## Li2Mn3Si3O10 (space group C2/c, no. 15)
ML-HSE results
predicted band-gap energy: 4.12 eV

## Dy2Te5O13 (space group P-1, no. 2)
ML-HSE results
remark: 4f levels left out
predicted band-gap energy: 4.20 eV

## LaSc7Al24O48 (space group C2, no. 5)
ML-PBE0 results
predicted band-gap energy: 7.01 eV

## Ba3CaNi2Mo2O12 (space group P1, no. 1)
ML-HSE results
predicted band-gap energy: 3.48 eV

## Ni2PdGe2 (space group Pm)
ML-HSE results
predicted band-gap energy: 0.00 eV

## Ga4Se3SBr4 (space group P23, no. 195)
ML-HSE06+D3 results
predicted band-gap energy: 3.38 eV

## NaHg2Br (space group Cmcm)
ML-HSE results
predicted band-gap energy: 0.00 eV

## Cs5Li7Sb3Te6As3 (space group P-1, no. 2)
ML-GW (G0W0@r2SCAN) results
predicted band-gap energy: 2.08 eV

## Ni4PdAg4 (space group I4/mmm)
ML-HSE results
predicted band-gap energy: 0.00 eV

## La2Zr4O11 (space group C2/c)
ML-GW (G0W0@r2SCAN) results
predicted band-gap energy: 6.17 eV

## Nd3NbSe7 (space group C2221)
ML-HSE results
remark: 4f levels left out
predicted band-gap energy: 0.69 eV

## K2Na4(O2)3 (space group Pbca, no. 61)
an ML model of an optimally tuned hybrid with spin-orbit coupling results
predicted band-gap energy: 6.13 eV

## ordered Mg0.25Zn0.75S (space group R-3m, no. 166)
ML-HSE results
predicted band-gap energy: 2.49 eV

## ZrMo6S8 (space group P-1, no. 2)
ML-HSE results
predicted band-gap energy: 0.92 eV

## Na3LuF6 (space group R3, no. 146)
ML-HSE results
predicted band-gap energy: 8.50 eV

## Na2MnO3 (space group C2/m)
ML-HSE results
predicted band-gap energy: 3.76 eV

## Al2W3Mo3S6 (space group P-6, no. 174)
ML-HSE results
predicted band-gap energy: 0.26 eV

## Bi3AsS3 (space group P63/m)
ML-HSE results
predicted band-gap energy: 0.77 eV

## Sr2(OH)2ICl (space group Cm)
ML-HSE results
predicted band-gap energy: 5.09 eV

## LiGaW2N4 (space group Pnnm, no. 58)
ML-HSE results
predicted band-gap energy: 1.22 eV

## LiTlBiCl5 (space group Cm)
ML-HSE results
predicted band-gap energy: 4.08 eV

## Mg(SO4)2 (space group C2/m, no. 12)
ML-HSE results
predicted band-gap energy: 4.67 eV

## SrCuTeO5 (space group C2/c, no. 15)
ML-HSE results
predicted band-gap energy: 3.24 eV

## Zn2Sn2As3P (space group C2, no. 5)
ML-DD-RSH-CAM with spin-orbit coupling results
predicted band-gap energy: 0.95 eV